monoclinic SrO2C2N2 (space group C2/c, monoclinic), nitrogen vacancy (V_N)
functional: ML-DD-RSH-CAM
remark: further charges may be stable
trap level Et − Ev (+1/0): 4.22 eV

tetragonal W4LaB4 (space group P4_2/n, tetragonal)
functional: ML-r2SCAN
estimated band gap: 0.00 eV

loellingite FeAs2, yttrium at the arsenic position (Y_As), at the allowed chemical potentials that minimize its formation energy
functional: ML-r2SCAN with HSE06 band edges
remark: further charges may be stable
formation energy with the Fermi level at midgap: 3.80 eV

monolayer PtTe2 on Au(100)
functional: ML-r2SCAN+rVV10 with HSE06 band edges
remark: this method failed a lab check
n-type barrier height: 0.79 eV